Source of all values: a machine-learned model estimating the named method's output, not calculations or measurements. Some random noise has been added.

Our ML-predicted HSE06 estimate of the binding energy (separated minus paired, all defects neutral) for an empty In lattice site and the Ni_In substitutional defect on neighbouring sites in In2O3 is about 0.93 eV.
Estimated complex binding energy (sum of the two neutral formation energies minus that of the neutral pair) for W substituting for Si next to N on the C sublattice in 3C-SiC (ML-predicted HSE06): about 1.8 eV.
Note on a complex of one Mg atom in place of a host Al atom and the Nb_Al substitutional defect at nearest-neighbour separation in α-Al2O3 (remark: all defects neutral): pair binding energy with ML-predicted HSE06 is 6.7 eV.
When an interstitial Cu atom in the first coordination shell of the vanadium interstitial in GeO2 (P42/mnm) (remark: all defects neutral) is treated with ML-predicted HSE06, the defect-defect binding energy is 0.4 eV.
Turning to an interstitial W atom and Nb occupying one Al site in adjacent positions in the AlN lattice, the ML-predicted HSE06 defect binding energy (pair and separate parts all uncharged, positive means bound) amounts to 1.4 eV.
Checked the ML-predicted HSE06 pair binding energy (energy of the isolated neutral defects minus that of the neutral pair) for bulk 2H-MoS2 with the Mo vacancy sitting right next to the Al-on-Mo substitution and got 0.1 eV.
System: the nearest-neighbour configuration of the Br-on-C substitution and interstitial Zn in 3C-SiC; functional: ML-predicted HSE06; association energy (energy released on pairing, with all species neutral): about -0.4 eV.
When the nearest-neighbour configuration of the Mn-on-Al substitution and a vacancy on the Al sublattice in zinc-blende AlAs is treated with ML-predicted HSE06, the neutral-pair binding energy (positive when the pair is more stable than its separate neutral parts) is 1.2 eV.
Question: For an interstitial vanadium atom paired with the Ag_Zn substitutional defect at nearest-neighbour distance in zinc-blende ZnTe (remark: all defects neutral), what is the defect-pair binding energy in ML-predicted HSE06? Answer: 2.4 eV.
Note on rock-salt MgO with the Ag_Mg substitutional defect sitting right next to the P-on-O substitution: neutral-pair binding energy (positive when the pair is more stable than its separate neutral parts) with ML-predicted HSE06 is about 1.31 eV.
ML-predicted HSE06 | the 1NN complex of the Cr_i defect with the vanadium interstitial in ZnO (P63mc) (remark: all defects neutral) | pairwise binding energy | about 2.4 eV
When a pair of adjacent defects in zircon, ZrSiO4 comprising the Ag-on-Si substitution and a single Ta interstitial (remark: all defects neutral) is treated with ML-predicted HSE06, the pair binding energy is 9.5 eV.
System: a complex of the Pd_W substitutional defect and the B-on-W substitution at nearest-neighbour separation in monolayer WS2; functional: ML-predicted HSE06; association energy (energy released on pairing, with all species neutral): about 1.8 eV.
If you need the neutral complex binding energy for the centre in rutile TiO2 resulting from the capture of the Na_i defect by the V_O defect, ML-predicted HSE06 gives 1.1 eV.
For reference, the ML-predicted HSE06 defect-pair binding energy for the first-neighbour pair formed by one Sc atom in place of a host Zn atom and the Mn interstitial in crystalline InGaZnO4, with Ga and Zn ordered in rows (remark: all defects neutral) is about -0.1 eV.
The ML-predicted HSE06 value of the binding energy (cost of moving the two defects far apart, all species neutral) for the nearest-neighbour pair of the Pt_Sn substitutional defect and one C atom in an interstitial position in rutile SnO2 is 1.6 eV.
At the ML-predicted HSE06 level, the binding energy (neutral pair relative to its separate neutral parts, positive if bound) for a pair of adjacent defects in HfO2 (Pca21) comprising the H_O substitutional defect and one Co atom in place of a host Hf atom is 1.1 eV.
